Estimates, from a fitted model

# ML-estimated transverse sound velocity [mm/μs]
Pd2Ni is 2.3
ZrLi2Cl6 is 2.1
MgErCl5 is 1.9
Gd3Si2Pt6 is 2.0
LiGe3I6Br is 1.3
Ce2Sb2Se is 2.2
GeO4Y2 is 3.2
Ba0.92Cr2.8Sb9.2Ni4 is 2.4
BaZr2Zn13Ir2P2 is 2.5
Hf5Ga2.47Sn0.53 is 2.4
Nb5B6 is 5.3
CrGeO3 (space group R-3) is 3.6
Sr3.29La0.71Bi3 is 1.8
FeHfTe is 2.6
Yb5V3Ge4 is 2.4
Ti3TlC2 is 3.9
Ca0.06Mg1.94Si0.49Sn0.5Bi0.01 is 3.6